Surrogate-model predictions

compound	symmetry	system	theory	remark	result
YF3	Pnma	W migration by the interstitial mechanism, orthorhombic, charge 0	ML-predicted DFT-r2SCAN	-	migration barrier 1.27 eV
hexagonal BN	-	C_B-P_B pair	ML-estimated DFT-HSE06	shallow levels aren't counted	trap depth Ec − Et (+1/+2) 3.56 eV
ordered Hf0.5Zr0.5O2	Pc, #7	Al_Hf-W_Zr pair, compositionally ordered alloy	ML-estimated DFT-HSE06	shallow levels aren't counted	trap level Et − Ev (−4/−2) 5.14 eV
monoclinic ZrO2	P2_1/c, #14	Al_Zr-W_Zr pair	estimated DFT-HSE06	shallow levels aren't counted	trap level Et − Ev (+1/+2) 0.53 eV
alpha-Al2O3	R-3c	Be on Al's site next to interstitial F	ML-DFT-HSE06	shallow levels aren't counted	trap level Et − Ev (+1/+2) 0.35 eV
beta-Ga2O3	C2/m, #12	F_O-Sr_Ga pair	ML-DFT-HSE06	-	binding energy of the complex (F_O⁺¹ + Sr_Ga⁰ -> (F_O–Sr_Ga)⁺¹, positive if bound) 0.63 eV
GaP	-	Be_Ga-C_P pair	estimated DFT-HSE06	shallow levels aren't counted	trap level Et − Ev (0/+1) 0.04 eV
α-quartz SiO2	P3221	Li on Si's site next to interstitial Be	surrogate DFT-HSE06	-	binding energy of the complex (Li_Si⁻³ + Be_i⁺² -> (Li_Si–Be_i)⁻¹, positive if bound) 5.22 eV
Al	-	interstitial O (O_i) diffusion	surrogate DFT-r2SCAN	-	migration barrier 0.94 eV
fluorite-type NiSi2	-	migration of the Al_Si–V_Si pair	ML-predicted DFT-r2SCAN	-	migration barrier 1.68 eV
4H-SiC	-	S_C-Cu_i pair	estimated DFT-HSE06	shallow levels aren't counted	trap level Et − Ev (+1/+3) 1.48 eV
C-type Y2O3	-	Zr_Y-Mn_i pair	estimated DFT-HSE06	shallow levels aren't counted	trap level Et − Ev (+3/+4) 1.42 eV
wurtzite AlN	P63mc	Mn on Al's site next to a vacancy of Al	ML-estimated DFT-HSE06	-	binding energy of the complex (Mn_Al⁻¹ + V_Al⁻¹ -> (Mn_Al–V_Al)⁻², positive if bound) 0.63 eV
ZnSe	-	Na_Zn-Te_Se pair	ML-predicted DFT-HSE06	-	binding energy of the complex (Fermi level at the valence band maximum, positive if bound) 1.18 eV
fluorite-type CaF2	-	interstitial Ga (Ga_i) diffusion, charge state +1	ML-predicted DFT-HSE06	-	migration barrier 1.07 eV
ZrSiO4	I41/amd	Sc on Zr's site next to W on Zr's site	ML-DFT-HSE06	-	binding energy of the complex (Sc_Zr⁻¹ + W_Zr⁰ -> (Sc_Zr–W_Zr)⁻¹, positive if bound) 0.03 eV
Si	-	B_Si-S_Si pair	ML-estimated DFT-HSE06	-	binding energy of the complex (B_Si⁻¹ + S_Si⁺¹ -> (B_Si–S_Si)⁰, positive if bound) 0.5 eV
antiferrodistortive SrTiO3	-	C_O-Si_Ti pair	surrogate DFT-HSE06	-	binding energy of the complex (neutral pair from neutral constituents, positive if bound) 0.45 eV
CdTe	-	Ti_Cd-V_Cd pair	ML-estimated DFT-HSE06	shallow levels aren't counted	acceptor ionization energy (−1/0) 1.35 eV
2H-MoS2	P63/mmc	Zn on Mo's site next to interstitial Be	ML-predicted DFT-HSE06	shallow levels aren't counted	acceptor ionization energy (−1/0) 0.72 eV
InP	-	Li_In-V_In pair	ML-DFT-HSE06	-	binding energy of the complex (Fermi level at the valence band maximum, positive if bound) 1.41 eV
CuAu-type In0.5Ga0.5As	-	Be_Ga-Ge_Ga pair, compositionally ordered alloy	ML-predicted DFT-HSE06	-	binding energy of the complex (neutral pair from neutral constituents, positive if bound) 0.88 eV
HfSiO4	I41/amd	Ti on Hf's site next to interstitial Co	estimated DFT-HSE06	-	binding energy of the complex (Fermi level in the middle of the gap, positive if bound) 0.82 eV
monoclinic HfO2	-	pair made of P incorporated on the O sublattice and an interstitial vanadium atom	ML-DFT-HSE06	-	binding energy of the complex (P_O⁻¹ + vanadium_i⁰ -> (P_O–vanadium_i)⁻¹, positive if bound) 0.62 eV